Values estimated by a neural network for possibly hypothetical materials (not simulated directly):

compound	space group	system	theory	remark	result
Mg5OF11	P1	-	ML-r2SCAN+U	-	shear modulus of elasticity 45.8 GPa
interface between Mo (110) and Mg-terminated cubic perovskite-type KMgF₃ (001)	-	-	ML-r2SCAN+rVV10 with HSE06 band edges	-	n-SBH 4.05 eV
amorphous SiO₂/HfO₂ with a mixed-oxide dipole layer (50% Pr, 50% P)	-	-	ML-DFT (r2SCAN)	a learned potential made the glass; this method failed a lab check; the HfO2 is largely crystalline	threshold voltage shift -0.463 V
Y7Pt2Bi2	Imm2	(100) surface	ML-RPBE	-	OH adsorption energy using the revised PBE functional of Hammer, Hansen and Nørskov -2.65 eV
orthorhombic Zr₃GeO	Cmcm, no. 63	-	ML-DFT (r2SCAN)	without LO-TO splitting	ω_max(Γ) 441 cm⁻¹
In₀.₃₁₂₅Al₀.₆₈₇₅As₀.₁₈₇₅P₀.₈₁₂₅/Zn₀.₅Mg₀.₅Se₀.₆₂₅Te₀.₃₇₅ on a (110) GaAs substrate	-	-	ML-HSE06+SOC	this method failed a lab check	electron barrier from the first layer into the second layer 0.15 eV
orthorhombic HgZn₁₇RhTe₁₈	Pmn2₁, no. 31	-	ML-DFT (r2SCAN)	-	shear modulus of elasticity 22.8 GPa
monoclinic YTi₄Zn₁₁Ga₂Si	C2/m, no. 12	-	ML-DFT (r2SCAN)	-	bulk modulus B_0 110 GPa
Ti6N5	C2/m	(201) surface	an ML model of the study of adsorption in HSE06 (starting from r2SCAN's structures)	-	ΔE_O* (HSE06) -2.69 eV
tetragonal Ca₃C₂O₇	I4/mmm, no. 139	Al_C	ML-r2SCAN with HSE06 band edges	further charges may be stable	E(+/0) - E_VBM 1.08 eV
HfS₂ (0001)/Sc₂O₃ (100) interface, fit 2	-	-	ML-r2SCAN+rVV10	this method failed a lab check	ideal work of separation (W_sep) 0.76 J/m^2
trigonal Co₄Ta₂O₉	P3̄c1, no. 165	-	ML-r2SCAN+U and HSE06	-	ε_inf 4.54